Machine-learning estimates for possibly hypothetical materials (not first-principles results).

## P6_3/mmc Na3Sb(0001)/P6_3/mmc YSF(0001) heterojunction
ML-r²SCAN+rVV10 with HSE06 band edges results
hole barrier from the film into the substrate: 2.86 eV

## tetragonal SnGa4As2Te (I-42m, no. 121), arsenic–tellurium anti-site defect pair, charge: 0
ML-r²SCAN+rVV10 results
E_f (close antisite pair): 0.06 eV

## rhombohedral SnAl2Sr4C3N10 (R-3, no. 148)
ML-HSE results
estimated Eg: 3.26 eV

## rhombohedral intermetallic Hf4TaZn7 (R-3m, no. 166)
ML-r²SCAN results
formation energy from the elements: -0.22 eV/atom

## rhombohedral rubidium cesium silver chloride (Rb2Cs3AgCl6) (R3, no. 146)
ML-r²SCAN+rVV10 results
mh*: 19.7 m₀

## P6_3/mmc InSe(0001) on Fm-3m HfO2(111), lattice match 2
ML-r²SCAN+rVV10 results
remark: this method failed a lab check
ideal work of separation (W_sep): 0.31 J/m²

## SrCuIn (P21/m), (201) surface
ML-r²SCAN results
work function φ: 3.03 eV

## corundum-type Nb2Mg4O9, point defect Cl_O
ML-HSE results
remark: further charges may be stable
charge-state transition level (0/1-) referenced to the VBM: 4.56 eV

## trigonal Cu6Ge3Ir10Rh14Au6 (10-10) surface (P-3m1, no. 164)
ML-r²SCAN results
work function φ: 4.97 eV

## glassy (SiO2)0.734(Ta2O5)0.133(La2O3)0.133
ML-r²SCAN results
remark: a learned potential made the glass
estimated band gap Eg including band-tail states: 4.14 eV

## orthorhombic barium fluoride (BaF2) (Pnma, no. 62), point defect V_F
ML-r²SCAN with HSE06 band edges results
remark: further charges may be stable
charge-state transition level (1+/0) referenced to the VBM: 6.86 eV

## tetragonal Ba4La2CoSi4Ni2O19 (P-42_1m, no. 113)
ML-r²SCANh results
estimated Eg: 1.88 eV